We used a machine-learned model to estimate what the named method would give for every value below; these are not calculations or measurements. Some random noise has been added.

The ML-estimated r2SCAN data give the bulk-to-interface transfer energy (dopant energy at the best interface site minus that in the semiconductor) for a single Al atom replacing Si at the junction of ScP and Si(001) (remark: an idealized interface) as -1.3 eV.
Estimated binding energy (energy released when two neutral defects form a neutral pair) for substitutional Cl as a nearest neighbour of Ni substituting for Ge in germanium (ML-estimated HSE06): about 1.4 eV.
With exchange and correlation described by ML-estimated r2SCAN, the segregation energy (final minus initial energy as the dopant leaves the semiconductor interior for the best interface site) for the N_i defect at the interface of YC2 on Si(110) (remark: an idealized interface) is -1.93 eV.
In this work, the defect-defect binding energy for the Ni_Si substitutional defect paired with a single B atom replacing Si at nearest-neighbour distance in silicon (remark: all defects neutral) at the ML-estimated HSE06 level is 0.1 eV.
[ML-estimated r2SCAN+rVV10] The film-substrate work of separation (including relaxation, with the impurity remaining on the surface where it is more stable) for the Cr(110)/ZrN(110) (rock salt structure) junction incorporating 2.3e14 Cl atoms per square centimetre (remark: this method has passed no lab check, and failed one on pairs that react) is 1.8 J/m².
With exchange and correlation described by ML-estimated r2SCAN, the relaxed separation energy per unit area for the Ir(111)/β-YF3-type YF3(111) interface after the addition of H at 8.4 atoms per nm² (remark: not checked against measurements) is 0.02 J/m2.
For the 1NN complex of the Ti adatom with a single Mn adatom in monolayer WSe2 (remark: all defects neutral), the ML-estimated HSE06 pairwise binding energy is 2.9 eV.
The ML-estimated r2SCAN+rVV10 number for the relaxed interfacial work of separation of an interface holding 11.9 atoms of H per square nanometre between Sb(0001) and MnP-type NiGe(011) (remark: this method has passed no lab check, and failed one on pairs that react) is about 0.50 J/m².
ML-estimated HSE06 neutral-pair binding energy for substitutional Br on the O site as a nearest neighbour of an interstitial H atom in ZnO (P63mc): about 0.2 eV.
For Nb substituting for Si immediately neighbouring one N atom in an interstitial position in SiC (F-43m) (remark: all defects neutral), the ML-estimated HSE06 pair binding energy is 2.6 eV.
The interface segregation energy (referenced to the dopant inside the semiconductor, negative if the best interface site attracts it) obtained with ML-estimated r2SCAN for the Pt/Ge(110) interface with substitutional Se on the Ge site (remark: an idealized interface) is -2.4 eV.
For a system consisting of an interface between La5Si3 (relaxed from COD 1531377) and Ge(001) containing the Sb-on-Ge substitution (remark: an idealized interface), the ML-estimated r2SCAN segregation energy per atom (most stable interface position minus a position inside the semiconductor) is -1.4 eV.
We report the ML-estimated r2SCAN segregation energy for an extra Pt atom between lattice sites located at the Si(110)/BaGe6 (relaxed from COD 4341768) boundary (remark: an idealized interface) as -1.8 eV.
Method: ML-estimated HSE06; property: pair stabilization energy (energy saved by combining two neutral defects into a neutral complex); structure: a defect pair in SiGe with one Fe atom in place of a host Si atom next to Na occupying one Ge site; value: 1.82 eV.
Based on ML-estimated r2SCAN, the relaxed work of separation (impurity left on the energetically preferred surface) for Fe2P-type Pd2Si(0001) covered first with 6.5 atoms/nm² of C and then with Ir(111) (remark: not checked against measurements) is estimated at 2.2 J/m2.
